# Learned estimates of DFT results for possibly hypothetical materials (not first-principles results)

[ML-r2SCAN+rVV10 with HSE06 band edges] ZnIn2Te4(100)/ThOS(001) heterostructure: hole barrier from ZnIn2Te4 into ThOS = 0.87 eV
[ML-r2SCAN+rVV10 with HSE06 band edges] R-3m BaSiF6(10-10) on C2/c Nb2O5(100): hole barrier from BaSiF6 into Nb2O5 = -2.26 eV
[ML-r2SCAN+rVV10 with HSE06 band edges] Ba2ZnAs2(110)/Si(100) heterostructure, coincidence cell 2: hole barrier from Ba2ZnAs2 into Si = 0.15 eV
[ML-r2SCAN+rVV10 with HSE06 band edges] R-3m KBiS2(10-14) on Fm-3m LiH(100): hole barrier from KBiS2 into LiH = 0.00 eV
[ML-r2SCAN+rVV10 with HSE06 band edges] P42/n Ag4SiO4(110) on P3121 GeO2(10-11): hole barrier from Ag4SiO4 into GeO2 = 2.99 eV
[ML-r2SCAN+rVV10 with HSE06 band edges] BiO2(100)/Cu2O(111) heterostructure: hole barrier from BiO2 into Cu2O = -1.25 eV
[ML-r2SCAN+rVV10 with HSE06 band edges] RuS2(100)/monoclinic Al2O3(100) heterostructure: hole barrier from RuS2 into Al2O3 = 1.57 eV
[ML-r2SCAN+rVV10 with HSE06 band edges] C2/m As2Te3(100) on R-3c Al2O3(0001): hole barrier from As2Te3 into Al2O3 = 2.09 eV
[ML-r2SCAN+rVV10 with HSE06 band edges] RbDyO2(10-11)/trigonal Si3N4(10-10) heterostructure, coincidence cell 2 (remark: 4f levels left out): hole barrier from RbDyO2 into Si3N4 = -0.99 eV
[ML-r2SCAN+rVV10 with HSE06 band edges] c-BN(100)/CuBS2(101) heterostructure: hole barrier from BN into CuBS2 = -1.24 eV
[ML-r2SCAN+rVV10 with HSE06 band edges] InP(110)/RbDyO2(0001) heterostructure (remark: 4f levels left out): hole barrier from InP into RbDyO2 = -0.81 eV
[ML-r2SCAN+rVV10 with HSE06 band edges] TiO2(101) [P42/mnm]/In4Se3(100) heterostructure: hole barrier from TiO2 into In4Se3 = -2.51 eV
[ML-r2SCAN+rVV10 with HSE06 band edges] Li2AgSb(110)/ZnRh2O4(111) heterostructure: hole barrier from Li2AgSb into ZnRh2O4 = 2.27 eV
[ML-r2SCAN+rVV10 with HSE06 band edges] triclinic HfZrO4(001) [baddeleyite (001)]/rhombohedral Al2O3(0001) heterostructure, coincidence cell 2: hole barrier from HfZrO4 into Al2O3 = -0.12 eV
[ML-r2SCAN+rVV10 with HSE06 band edges] LaOS(110)/KZnF3(100) heterostructure, coincidence cell 4: hole barrier from LaOS into KZnF3 = 4.08 eV
[ML-r2SCAN+rVV10 with HSE06 band edges] SnO(001)/NdOBr(001) heterostructure (remark: 4f levels left out): hole barrier from SnO into NdOBr = 3.43 eV